Estimates, from a fitted model

Columns: ML-estimated bandgap [eV]; ML-estimated average volume per atom [Å³/atom]; ML-estimated melting point [K]
Al$_{0.51}$In$_{0.49}$Sb [F$\bar{4}$3m] 1.09, 31.2, 950
InFe(BiO$_{3}$)$_{2}$ [R3c] 2.03, 13.59, 1400
Zn$_{1.1}$Ga$_{1.8}$Ge$_{0.099}$Si$_{0.001}$O$_{4}$ 4.53, 10.70, 1900
SbTeBr 1.35, 31.8, 670
KTiAsS5 1.53, 24.0, 860
Mg$_{2}$AlSbO$_{6}$ 5.22, 9.94, 2100
GeLi2S6Se 2.45, 21.4, 730
FePPtO$_{2}$ 1.14, 12.46, 1400